Surrogate-model predictions

At the ML-estimated r2SCAN+rVV10 level, a GaS (0001)/Pr2O2Te (101) junction shows a W_sep of 0.33 J/m2.
According to ML-estimated r2SCAN+rVV10, a Zr5Te4 (100)/CuAlS2 (110) junction (remark: this method failed a lab check: work of separation) has a W_sep of 0.81 J/m2.
At the ML-estimated r2SCAN+rVV10 level, a Lu (0001)/Hf2N2S (01-11) junction (remark: this method failed a lab check: work of separation) shows a W_sep of 2.22 J/m2.
At the ML-estimated r2SCAN+rVV10 level, an Ir2P (110)/YNiSb (110) junction (remark: this method failed a lab check: work of separation) shows a W_sep of 2.76 J/m2.
According to ML-estimated r2SCAN+rVV10, a NbTe4 (110)/NbIr (101) junction has a W_sep of 2.18 J/m2.
At the ML-estimated r2SCAN+rVV10 level, a V3Si (110)/ZrN (100) junction shows a W_sep of 3.38 J/m2.
At the ML-estimated r2SCAN+rVV10 level, a Pd2Ge (11-21)/Nb (110) junction shows a W_sep of 3.56 J/m2.
At the ML-estimated r2SCAN+rVV10 level, P63/mmc Zr(10-11) on Fd-3m NdMg2(111) shows a W_sep of 2.42 J/m2.
At the ML-estimated r2SCAN+rVV10 level, a CrO2 (101)/Cs (110) junction shows a W_sep of 1.76 J/m2.
At the ML-estimated r2SCAN+rVV10 level, P63/mmc Ta2GaC(0001) on P63/mmc Nd(0001) shows a W_sep of 3.28 J/m2.
At the ML-estimated r2SCAN+rVV10 level, Im-3m Nb(110) on Pa-3 SrN2O6(110) (remark: this method failed a lab check: work of separation) shows a W_sep of 3.03 J/m2.
According to ML-estimated r2SCAN+rVV10, a cubic LaAlO3 (100)/Ar (100) junction has a W_sep of 0.18 J/m2.
At the ML-estimated r2SCAN+rVV10 level, a tetragonal MoO2 (101)/Ta5Si3 (101) junction shows a W_sep of 3.54 J/m2.
At the ML-estimated r2SCAN+rVV10 level, P63/mmc MoS2(0001) on Fm-3m Xe(111) shows a W_sep of 0.16 J/m2.
At the ML-estimated r2SCAN+rVV10 level, P4/mbm YB4(100) on Pbam Ti9Se2(010) shows a W_sep of 2.05 J/m2.
At the ML-estimated r2SCAN+rVV10 level, the Li (110)–YAlO3 (001) interface (remark: this method failed a lab check: a work of adhesion's change between two substrates) shows a W_sep of 1.35 J/m2.
According to ML-estimated r2SCAN+rVV10, a LiTl (110)/TeO3 (01-12) junction (remark: this method failed a lab check: work of separation) has a W_sep of 3.64 J/m2.
At the ML-estimated r2SCAN+rVV10 level, a NiSi (111)/HoHg (110) junction shows a W_sep of 3.06 J/m2.
At the ML-estimated r2SCAN+rVV10 level, P4/mmm MnIr(112) on Pnma BaCO3(001) (remark: this method failed a lab check: work of separation) shows a W_sep of 0.85 J/m2.
According to ML-estimated r2SCAN+rVV10, an YB12 (100)/NdCd (100) junction has a W_sep of 3.72 J/m2.
According to ML-estimated r2SCAN+rVV10, a NbSe3 (001)/A15 W (100) junction has a W_sep of 3.04 J/m2.
At the ML-estimated r2SCAN+rVV10 level, the CuZn (110)–SrMoO4 (112) interface (remark: this method failed a lab check: a work of adhesion's change between two substrates) shows a W_sep of 0.62 J/m2.
At the ML-estimated r2SCAN+rVV10 level, a HoS (100)/K2O (111) junction (remark: this method failed a lab check: work of separation) shows a W_sep of 0.64 J/m2.
At the ML-estimated r2SCAN+rVV10 level, a PtCoO2 (0001)/Pt3Si (110) junction shows a W_sep of 4.98 J/m2.